Estimated by a model fitted to DFT

Sr(001) on ZrSiO4(100) (zircon structure) / surrogate r2SCAN+rVV10 (remark: this method failed a lab check: a work of adhesion's change between two substrates) / work of separation: 1 J/m²
TiSi2-type RuAl2(001) with a bcc Nb(100) overlayer / surrogate r2SCAN+rVV10 (remark: this method failed a lab check: work of separation) / work of separation: 3.42 J/m²
tetragonal ZrAl3(101) with a monoclinic CoGe(100) overlayer / surrogate r2SCAN+rVV10 / work of separation: 3.11 J/m²
tetragonal CdZnTe2(100) [zincblende (110)] with an orthorhombic NiGe(001) overlayer / surrogate r2SCAN+rVV10 (remark: this method failed a lab check: work of separation) / work of separation: 0.77 J/m²
rhombohedral Y6WO12(10-11) with a tetragonal MnIr(112) overlayer / surrogate r2SCAN+rVV10 (remark: this method failed a lab check: work of separation) / work of separation: 1.87 J/m²
cubic Ba2MgWO6(110) with a rhombohedral NaYS2(10-14) overlayer / surrogate r2SCAN+rVV10 / work of separation: 0.96 J/m²
cubic BaTe(100) with a cubic RuGe(100) overlayer / surrogate r2SCAN+rVV10 / work of separation: 1.41 J/m²
hexagonal MoN(11-20) with a L21 Co2FeAl(110) overlayer / surrogate r2SCAN+rVV10 / work of separation: 3.29 J/m²
Cmc21 Ag2GeS3(010) on I41/amd HfSiO4(100) / surrogate r2SCAN+rVV10 / work of separation: 0.44 J/m²
tetragonal AuI(001) with an orthorhombic PtGeSe(010) overlayer / surrogate r2SCAN+rVV10 / work of separation: 0.33 J/m²
rhombohedral KErS2(10-11) with a cubic C(100) overlayer / surrogate r2SCAN+rVV10 / work of separation: 1.38 J/m²
hexagonal AuSn(10-11) with a hexagonal Ru(0001) overlayer / surrogate r2SCAN+rVV10 / work of separation: 2.87 J/m²
tetragonal Ta2B(211) with a fcc Pt(111) overlayer / surrogate r2SCAN+rVV10 / work of separation: 5.56 J/m²
Pm-3m CoAl(100) on Fm-3m ScAs(100) / surrogate r2SCAN+rVV10 / work of separation: 4.48 J/m²
Y(0001) on Ti-ended Ti2AlN(0001) (211 MAX structure) / surrogate r2SCAN+rVV10 (remark: this method has passed no lab check, and failed one on pairs that react) / work of separation: 3.31 J/m²
I41/amd TiO2(101) on R-3m RbLuSe2(0001) / surrogate r2SCAN+rVV10 / work of separation: 0.36 J/m²
rhombohedral CuGaO2(01-12) with a tetragonal TmOI(001) overlayer / surrogate r2SCAN+rVV10 / work of separation: 0.31 J/m²
rhombohedral Sb2TeSe2(0001) with a cubic FeCo(110) overlayer / surrogate r2SCAN+rVV10 (remark: this method failed a lab check: work of separation) / work of separation: 1.42 J/m²
rhombohedral KNdTe2(10-11) with a hexagonal Ti(0001) overlayer / surrogate r2SCAN+rVV10 (remark: this method failed a lab check: work of separation) / work of separation: 1.18 J/m²
hexagonal AlN(10-10) with a β′-NbRu(111) overlayer / surrogate r2SCAN+rVV10 (remark: this method failed a lab check: work of separation) / work of separation: 2.62 J/m²
Pb(111) on W2B(101) (CuAl2 structure) / surrogate r2SCAN+rVV10 (remark: this method has passed no lab check, and failed one on pairs that react) / work of separation: 2.32 J/m²
trigonal SiO2(10-10) with a hexagonal Zr(10-10) overlayer / surrogate r2SCAN+rVV10 (remark: this method failed a lab check: work of separation) / work of separation: 3.53 J/m²
wurtzite-derived Zn2PN3(100) with a cubic DyH2(110) overlayer / surrogate r2SCAN+rVV10 (remark: this method failed a lab check: work of separation) / work of separation: 1.59 J/m²
Im-3m Cr(110) on P-3m1 CaCd2P2(10-11) / surrogate r2SCAN+rVV10 (remark: this method failed a lab check: work of separation) / work of separation: 2.21 J/m²